* Al1 Ge2 Se3 Zr3 [Pmmn]: ML-vdW-DF-cx estimated bandgap energy 0.00 eV
* Tl5Sb10Bi3S22 [P1]: ML-r²SCAN+rVV10 formation energy -0.37 eV/atom
* PrGaTe2 [Cmcm], (010) surface: ML-r²SCAN+rVV10 workfunction 4.40 eV
* Hf4 Lu2 S12 Sr1 [C2/m]: ML-DFT-r2SCAN high-frequency dielectric constant ε$_∞$ (r2SCAN) 5.71
* CaGe on GaN(0001): ML-DFT-r2SCAN interfacial energy per unit area (γ$_{int}$) 1.21 J/m^2
* H in Al at 550 K: ML-DFT-r2SCAN segregation free energy at grain boundaries (ΔF$_{seg}$) -0.20 eV
* cubic Rb2PtCl6(110)/pyrite-type RuSe2(100): ML-r²SCAN+rVV10 with HSE06 band edges hole barrier from the film into the substrate -1.51 eV
* Sr3Ge4 [Cmcm]: ML-DFT-r2SCAN compression modulus 43.8 GPa
* Ca1 Lu4 Na1 O8 Rb1 [P2/c]: ML-DFT-r2SCAN estimated bandgap energy 4.34 eV
* Zr4ZnGa3 [Pmm2]: ML-DFT-r2SCAN formation energy -0.60 eV/atom
* B1 Hf3 N10 Sc1 Zr3 [Pnma]: ML-r²SCANh static relative permittivity 35.4
* Ca6 Ni1 Pt7 Rh1 [P4$_3$32]: ML-DFT-r2SCAN plasma energy ħω_p 2.63 eV